ML estimates (not calculations).

In6Ni5Pd in Cmmm; ML-r2SCAN meta-GGA; single-crystal elastic constant C12 85 GPa
BaSnGe3 in I4mm; ML-r2SCAN meta-GGA; single-crystal elastic constant C12 47 GPa
YPtPb6 in P4/mmm; ML-r2SCAN meta-GGA; single-crystal elastic constant C12 50 GPa
SrCa7 in Fm-3m; ML-r2SCAN meta-GGA; single-crystal elastic constant C12 13 GPa
Y3Br2In in P4/mmm; ML-r2SCAN meta-GGA; single-crystal elastic constant C12 30 GPa
Be3Zn3Si4H8O18 in C2/c; ML-r²SCAN+rVV10; single-crystal elastic constant C12 46 GPa
MgB2S4 in P4_2/m; ML-r²SCAN+rVV10 and r²SCAN; single-crystal elastic constant C12 28 GPa
NiSc3O in P2_1/c; ML-r2SCAN meta-GGA; single-crystal elastic constant C12 77 GPa
In2PuO6 in Pnnm; ML-r2SCAN meta-GGA; single-crystal elastic constant C12 86 GPa
Ti4SbZn5 in P4/mmm; ML-r2SCAN meta-GGA; single-crystal elastic constant C12 69 GPa
Y2MnSn2 in C2/m; ML-r2SCAN meta-GGA; single-crystal elastic constant C12 48 GPa
SrPd4Bi12 in Im-3; ML-r²SCAN+rVV10; single-crystal elastic constant C12 49 GPa